# Properties predicted by machine learning for real and hypothetical materials (not simulated directly)

1. Al₀.₆Hf₀.₄O₁.₂₄N₀.₃₁/GaAs insulator-semiconductor interface: ML-r2SCAN with hybrid band edges (remark: a learned potential made the glass; this method failed a lab check) ΔE_c (Al₀.₆Hf₀.₄O₁.₂₄N₀.₃₁ relative to GaAs) 1.90 eV
2. monoclinic Ru₃In₈Bi [C2], (120) surface: ML-r2SCAN specific surface energy 0.91 J/m2
3. rhombohedral GeSrO₃ [R3c], (112̄0) surface: ML-RPBE hydrogen adsorption energy calculated with the RPBE functional 0.22 eV
4. Os(0001)–monolayer GeSe interface: ML-r2SCAN+rVV10 unrelaxed interfacial cleavage energy 2.48 J/m2